Estimates, from a fitted model

ML-estimated elastic stiffness c_12 [gigapascals]
VMo (space group Im3̄m), 146
Ti0.85Zr0.15B1.97, 56
TlCdBr₀.₃F₂.₇, 35.1
SrFeSbF, 35.7
Mn₂.₄₃Fe₀.₄₃₂₄Zn₀.₀₃₇₆Ca₀.₁₂Al₁.₉₈Si₃O₁₂, 111
Fe₄O₁₂Si₃, 99
YFe, 46.7
Ga2Ti2O7, 111
Ge₀.₉₁Sn₀.₀₉, 41.7
Fe₁.₁₄Ni₂.₈₆, 147
TbLuZnPd, 61
Sn₇Pd₃, 63
Ni₀.₈₄Zn₀.₁₆, 139
Lu₀.₈Ni₀.₂, 43.2
SBr₆, 5.5
Gd₀.₉₆Ce₀.₀₄, 25.1
Nb0.952B1.99O0.01, 115
Sb₅.₅₃Te₁.₄₇Mo₃, 73
Tm0.2Dy0.8, 27.7
ordered Cs₀.₅Rb₀.₅Cl, 7.9
Mg2Hf2N5C3, 76
F, 3.57
DyO₂, 132
Ni₃Sb₇, 56
BaSiHg₂As₂O₉, 57
P₀.₂Zn₀.₈, 40.3
Zr₀.₇₅Hf₀.₂₅N₀.₉₄, 114
TbNi2B2N, 150
Gd₂CoV₄Ge₂ (space group I4/mmm), 64
SmEuSi₂O₇, 77
K₂AgBiCl₆ (space group Fm3̄m), 21.2
Ta₀.₁Ti₀.₈₂Si₀.₈₁Al₀.₂₇, 84